Machine-learning estimates, not calculations

| Compound | Theory | Remark | Result |
|---|---|---|---|
| P4/mmm MnIr(112) on I4/m Zr5Te4(110) | ML-estimated r2SCAN+rVV10 | - | ideal work of separation (W_sep) 2.2 J m-2 |
| L12 HfIr3 (100)/cubic ZrMo2 (110) interface | ML-estimated r2SCAN+rVV10 | - | ideal work of separation (W_sep) 5.99 J m-2 |
| CuAu (101)/Pd2Si (11−21) interface | ML-estimated r2SCAN+rVV10 | this method has passed no lab check, and failed one on pairs that react | separation work 2.66 J m-2 |
| Im-3m Li(100) on P-3m1 Sm2O2Se(01-11) | ML-estimated r2SCAN+rVV10 | this method failed a lab check: work of separation | ideal work of separation (W_sep) 1.38 J m-2 |
| B2 PrMg (110)/CsCl-type ThTe (110) interface | ML-estimated r2SCAN+rVV10 | - | ideal work of separation (W_sep) 1.69 J m-2 |
| hcp Er (0001)/tetragonal HfO2 (101) interface | ML-estimated r2SCAN+rVV10 | this method failed a lab check: work of separation | ideal work of separation (W_sep) 2.3 J m-2 |
| C40 TaGe2 (0001)/rhombohedral BaSnF6 (11-20) interface | ML-estimated r2SCAN+rVV10 | this method failed a lab check: work of separation | ideal work of separation (W_sep) 0.89 J m-2 |
| orthorhombic InVO4 (010)/orthorhombic Ba2ZnSb2 (011) interface | ML-estimated r2SCAN+rVV10 | - | ideal work of separation (W_sep) 1.43 J m-2 |
| trigonal CaMg2Bi2 (10-11)/orthorhombic Te2SO7 (010) interface | ML-estimated r2SCAN+rVV10 | - | ideal work of separation (W_sep) 0.38 J m-2 |
| P6/mmm YB2(10-11) on C2/m HgCdO2(11-1) | ML-estimated r2SCAN+rVV10 | this method failed a lab check: work of separation | ideal work of separation (W_sep) 3.3 J m-2 |
| Ni (111)/V2C (110) interface | ML-estimated r2SCAN+rVV10 | this method has passed no lab check, and failed one on pairs that react | separation work 4.24 J m-2 |
| tetragonal Zr2Ni (211)/cubic MgAu (110) interface | ML-estimated r2SCAN+rVV10 | - | ideal work of separation (W_sep) 2.74 J m-2 |
| tetragonal BaZrN2 (001)/orthorhombic BaZnF4 (010) interface | ML-estimated r2SCAN+rVV10 | - | ideal work of separation (W_sep) 0.72 J m-2 |
| orthorhombic Sc2Te3 (001)/tetragonal InGaAs2 (112) [zincblende (110)] interface | ML-estimated r2SCAN+rVV10 | - | ideal work of separation (W_sep) 0.95 J m-2 |
| AlB2-type YbSi2 (10-11)/orthorhombic CsCuO (110) interface | ML-estimated r2SCAN+rVV10 | this method failed a lab check: work of separation | ideal work of separation (W_sep) 0.37 J m-2 |
| orthorhombic PtO2 (100)/monoclinic Ga2O3 (100) interface | ML-estimated r2SCAN+rVV10 | - | ideal work of separation (W_sep) 1.62 J m-2 |
| Pm-3m TiIr3(100) on I4/mmm Sr2TiO4(001) | ML-estimated r2SCAN+rVV10 | this method failed a lab check: work of separation | ideal work of separation (W_sep) 2.05 J m-2 |
| TiAl (101)/Mo5Si3 (101) interface | ML-estimated r2SCAN+rVV10 | this method has passed no lab check, and failed one on pairs that react | separation work 4.04 J m-2 |
| cubic Ca (110)/β-Mn-type Mo3Al2C (110) interface | ML-estimated r2SCAN+rVV10 | - | ideal work of separation (W_sep) 2.52 J m-2 |
| Ccce AuSn4(110) on P4/mmm NbRu(110) | ML-estimated r2SCAN+rVV10 | - | ideal work of separation (W_sep) 2.71 J m-2 |
| tetragonal ZnP2 (001)/trigonal Hf2N2S (01-11) interface | ML-estimated r2SCAN+rVV10 | - | ideal work of separation (W_sep) 0.64 J m-2 |
| tetragonal CdGeAs2 (100)/cubic NaBr (100) interface | ML-estimated r2SCAN+rVV10 | - | ideal work of separation (W_sep) 0.32 J m-2 |
| tetragonal MoSi2 (001)/rhombohedral Ni3S2 (01-12) interface | ML-estimated r2SCAN+rVV10 | - | ideal work of separation (W_sep) 3.21 J m-2 |
| Fm-3m ScSb(100) on R-3c Zr3O(0001) | ML-estimated r2SCAN+rVV10 | - | ideal work of separation (W_sep) 2.69 J m-2 |
| rhombohedral PdCoO2 (0001)/rhombohedral LiPb (01-12) interface | ML-estimated r2SCAN+rVV10 | - | ideal work of separation (W_sep) 3.12 J m-2 |
| hexagonal Zr5Si3 (10-10)/tetragonal TiSb2 (101) interface | ML-estimated r2SCAN+rVV10 | - | ideal work of separation (W_sep) 2.9 J m-2 |
| TiN (001)/Ta-terminated TaB2 (0001) interface | ML-estimated r2SCAN+rVV10 | this method has passed no lab check, and failed one on pairs that react | separation work 2.78 J m-2 |
| cubic Li3Sb (110)/cubic TlBr (110) interface | ML-estimated r2SCAN+rVV10 | - | ideal work of separation (W_sep) 0.73 J m-2 |
| cubic ScPd3 (110)/hexagonal Re (10-11) interface | ML-estimated r2SCAN+rVV10 | - | ideal work of separation (W_sep) 4.19 J m-2 |
| cubic Li2Se (110)/tetragonal CuGaS2 (110) interface | ML-estimated r2SCAN+rVV10 | - | ideal work of separation (W_sep) 0.56 J m-2 |
| cubic GaAs (100)/rhombohedral NaInS2 (10-14) interface | ML-estimated r2SCAN+rVV10 | - | ideal work of separation (W_sep) 0.71 J m-2 |
| rhombohedral CuRhO2 (10-14)/cubic NaF (100) interface | ML-estimated r2SCAN+rVV10 | - | ideal work of separation (W_sep) 0.33 J m-2 |